Estimated by a model fitted to DFT

Ag(111)/HoHg(100) junction by ML-estimated r2SCAN+rVV10 → work of separation W_sep 2.35 J/m²
BaWO4(001)/ScF3(100) junction by ML-estimated r2SCAN+rVV10 → work of separation W_sep 1.19 J/m²
Cu(110)/PtCoO2(0001) junction by ML-estimated r2SCAN+rVV10 → work of separation W_sep 4.86 J/m²
ScGe2(021)/TaSi2(0001) junction by ML-estimated r2SCAN+rVV10 → work of separation W_sep 2.68 J/m²
Fe(110)/MoB2(01−12) by ML-estimated r2SCAN+rVV10 (remark: this method has passed no lab check, and failed one on pairs that react) → work of separation W_sep 4.13 J/m²
Rh(111)/InSb(110) junction by ML-estimated r2SCAN+rVV10 (remark: this method failed a lab check: work of separation) → work of separation W_sep 2.23 J/m²
NdHg(110)/La2TiO5(001) junction by ML-estimated r2SCAN+rVV10 (remark: this method failed a lab check: work of separation) → work of separation W_sep 1.96 J/m²
Fm-3m YH2(111) on P42/mnm GeO2(110) by ML-estimated r2SCAN+rVV10 (remark: this method failed a lab check: work of separation) → work of separation W_sep 2.15 J/m²
AlF3(01-12)/BaAgSb(10-10) junction by ML-estimated r2SCAN+rVV10 → work of separation W_sep 0.36 J/m²
Ni(001) on TaB(111) (CrB structure) by ML-estimated r2SCAN+rVV10 (remark: this method has passed no lab check, and failed one on pairs that react) → work of separation W_sep 4.68 J/m²
RhSi(100)/BaS(100) junction by ML-estimated r2SCAN+rVV10 (remark: this method failed a lab check: work of separation) → work of separation W_sep 1.39 J/m²
CuAl2(101)/TiSi2(111) (Fddd) junction by ML-estimated r2SCAN+rVV10 → work of separation W_sep 2.63 J/m²
hexagonal Co(0001)/Hf(10-11) junction by ML-estimated r2SCAN+rVV10 → work of separation W_sep 4.48 J/m²
P63/mmc Sr(10-10) on Pmmn Cu3Sn(021) by ML-estimated r2SCAN+rVV10 → work of separation W_sep 1.85 J/m²
SrSn(010)/BaF2(111) junction by ML-estimated r2SCAN+rVV10 (remark: this method failed a lab check: work of separation) → work of separation W_sep 0.5 J/m²
Nb3Te(110)/LuMg(110) junction by ML-estimated r2SCAN+rVV10 → work of separation W_sep 3.27 J/m²
Ir(110)/ZnO(11-20) junction by ML-estimated r2SCAN+rVV10 (remark: this method failed a lab check: work of separation) → work of separation W_sep 2.17 J/m²
Ca(110)/Pt3Ge(112) junction by ML-estimated r2SCAN+rVV10 → work of separation W_sep 3.8 J/m²
Ba2ZnSb2(011)/rhombohedral Ga2O3(10-11) junction by ML-estimated r2SCAN+rVV10 → work of separation W_sep 1.38 J/m²
Ba3SnO(111)/SnS2(0001) junction by ML-estimated r2SCAN+rVV10 (remark: this method failed a lab check: work of separation) → work of separation W_sep 1.45 J/m²
ZrSi2(010)/CsO(011) junction by ML-estimated r2SCAN+rVV10 (remark: this method failed a lab check: work of separation) → work of separation W_sep 0.51 J/m²
Fe2B(211)/CoGa(110) junction by ML-estimated r2SCAN+rVV10 → work of separation W_sep 3.68 J/m²
Ca(001)/OsB2(210) by ML-estimated r2SCAN+rVV10 (remark: this method has passed no lab check, and failed one on pairs that react) → work of separation W_sep 2.44 J/m²
Pd3Sn(100)/YSi(010) junction by ML-estimated r2SCAN+rVV10 → work of separation W_sep 3.18 J/m²